Estimates for ideal, clean interfaces

Compound; Theory; Remark; W_sep [J m⁻²]
cerium(001)–bismuth oxychloride (001) interface; ML-predicted r2SCAN+rVV10; this method failed a lab check: a work of adhesion's change between two substrates; 1.1
NbAu₂(10-10) [P6/mmm]/BaAg₂(011) [Imma] interface; ML-predicted r2SCAN+rVV10; -; 2.2
Pm-3m HfIr3(111) on P6/mmm ThNi2(10-10); ML-predicted r2SCAN+rVV10; -; 4.3
copper(II) sulfide (0001) [P6₃/mmc]/MgAl₂C₂(0001) [P-3m1] interface; ML-predicted r2SCAN+rVV10; this method failed a lab check: work of separation; 1.3
disilicon dinitride oxide (100) [Cmc2₁]/zinc monoarsenide (001) [Pbca] interface; ML-predicted r2SCAN+rVV10; -; 1.7
cerium(001)–Al-terminated Ti₂AlN(0001) interface; ML-predicted r2SCAN+rVV10; this method has passed no lab check, and failed one on pairs that react; 2.4
P63/mmc Ta2GaC(0001) on P-3m1 NiTe2(0001); ML-predicted r2SCAN+rVV10; -; 2.6
zirconium nitride (100) [Fm-3m]/carbon(110) [Fd-3m] interface; ML-predicted r2SCAN+rVV10; this method failed a lab check: work of separation; 3.5
tungsten disilicide (110) [I4/mmm]/Pt₂B(0001) [P6₃/mmc] interface; ML-predicted r2SCAN+rVV10; -; 3.9
Ba₃SnO(100) [Pm-3m]/Ir₂Si(100) [Pnma] interface; ML-predicted r2SCAN+rVV10; -; 2.6
trinickel silicide (110) [Pm-3m]/Ba₄Ta₂O₉(10-10) [P6₃/m] interface; ML-predicted r2SCAN+rVV10; this method failed a lab check: work of separation; 0.8
lithium(100) [Im-3m]/lithium fluoride (100) [Fm-3m] interface; ML-predicted r2SCAN+rVV10; this method failed a lab check: work of separation; 0.4